Formula & Space group & System & Functional & Remark & Ionization potential [eV] \\
\hline
K$_2$Li$_2$Zn$_3$S$_5$ & I-4 & (120) face & ML-r²SCAN & - & 4.79 \\
Rb$_2$MgO$_2$ & Ibam & (010) face & ML-r²SCAN+rVV10 & - & 2.21 \\
K2ZrO3 & Cmcm & (110) surface & ML-r²SCAN & - & 3.72 \\
Ca$_2$B$_8$O$_{15}$ & P-1 & (001) face & ML-r²SCAN & - & 7.08 \\
LiNbO3 & Amm2 & (001) surface & ML-r²SCAN+rVV10 & - & 6.83 \\
Sr$_3$Sc$_2$Zn$_3$FeO$_9$F$_3$ & P-6 & (0001) face & ML-r²SCAN & - & 4.42 \\
BaSr2PbS6 & C2/c & (001) surface & ML-r²SCAN+rVV10 & - & 4.38 \\
Cs$_2$Pb$_2$Ti$_2$O$_7$ & P-3m1 & (0001) face & ML-r²SCAN & - & 4.49 \\
RbMgAs & P4/nmm & (001) face & ML-r²SCAN & - & 1.70 \\
C$_7$H$_7$NO$_5$U & P-1 & (001) face & ML-r²SCAN+rVV10 & - & 6.25 \\
In$_3$PS$_3$ & Cm & (001) face & ML-r²SCAN+rVV10 & - & 6.04 \\
Ba2Bi2O5 & P21/m & (100) surface & ML-r²SCAN & - & 5.12 \\
Pm2Ti2O7 & Fd-3m & (100) surface & ML-r²SCAN & 4f levels left out & 5.96 \\
Na$_2$CaSnS$_4$ & I-42m & (100) face & ML-r²SCAN & - & 6.57 \\
CdBAs$_3$ & P6$_3$mc & (11-20) face & ML-r²SCAN+rVV10 & - & 4.78 \\
NiSi$_4$C$_4$O & P-3m1 & (0001) face & ML-r²SCAN+rVV10 & - & 5.61 \\
C$_5$H$_6$NO$_7$V$_3$ & P2$_1$ & (100) face & ML-r²SCAN & - & 4.99 \\
Ca$_6$IrO$_8$ & Fmmm & (102) face & ML-r²SCAN & - & 3.06 \\
copper magnesium tin sulfide & I-42m & (001) face & ML-r²SCAN & - & 5.20 \\
Pb$_4$LuNb$_3$O$_{13}$ & P1 & (010) face & ML-r²SCAN & - & 5.90 \\
CsBiSeS & R3m & (10-17) face & ML-r²SCAN+rVV10 & - & 4.14 \\
NaAlB14 & Imma & (110) surface & ML-r²SCAN & - & 4.01 \\
ordered Be$_2$GaGe$_{1.5}$Si$_{0.5}$N$_5$ & P2$_1$ & (10-2) face & ML-r²SCAN & - & 5.99 \\
GdSeCl & Pmmn & (001) face & ML-r²SCAN & - & 6.71 \\